Wherever a method is named below, the value is a machine-learned estimate of what it would give, not a calculation or measurement. Some random noise has been added.

With exchange and correlation described by ML-predicted hybrid DFT (HSE06), the binding energy Eb for neutral defects (energy released on pairing) for Zn on Si's site next to interstitial S in zinc-blende SiGe (F-43m, an ordered alloy) is about 1.3 eV.
The ML-predicted r2SCAN+rVV10 value of the relaxed work of separation (cost per unit area of detaching the film, with the impurity on the more favourable face) for TiN(001) deposited over C at a dose of 3.8e14 cm^-2 on Mo$_5$Si$_3$(101) (remark: this method has passed no lab check, and failed one on pairs that react) is 2.5 J/m^2.
ML-predicted DFT (r2SCAN) puts the relaxed separation energy per unit area for the Ru(0001)/corundum-structured In$_2$O$_3$(0001) junction incorporating 11.5 atoms/nm² of F (remark: not checked against measurements) at 0.4 J/m^2.
Density functional theory with ML-predicted DFT (r2SCAN) puts the energy of segregation (dopant at the optimal interface site minus dopant in the semiconductor) for the N_Si substitutional defect in the interfacial region of Nb$_3$Pt/Si(100) (remark: an idealized interface) at -2.0 eV.
Density functional theory with ML-predicted DFT (r2SCAN) puts the dopant segregation energy (best interface site relative to the semiconductor interior, negative if the interface is preferred) for the Be-on-Si substitution at the plane of contact between IrSi and SiGe(100) (remark: an idealized interface) at about -0.9 eV.
ML-predicted hybrid DFT (HSE06) predicts the incremental binding energy (separate cluster and interstitial minus the combined complex, all neutral) for a dopant-vacancy complex of composition B4V in silicon-I with an extra Ag atom between lattice sites attached to be 3.41 eV.
Modelling the Ru(0001)-on-ε-TaN-structured TaN(11$\bar{2}$0) interface carrying C at 0.47 monolayer coverage (remark: not checked against measurements) with ML-predicted DFT (r2SCAN), one finds that the separation energy per unit area (after relaxation, impurity kept on the side that minimizes the energy) is about 1.81 J/m^2.
Turning to Zr(i)-C(Ge) in Ge, the ML-predicted hybrid DFT (HSE06) binding energy (positive if they attract) (between neutral defects) amounts to 1.0 eV.
ML-predicted hybrid DFT (HSE06) | an interstitial vanadium atom trapped by a complex of one vacancy and four Ga on adjoining lattice sites in Si (remark: all defects neutral) | interstitial-to-cluster binding energy | 2.1 eV
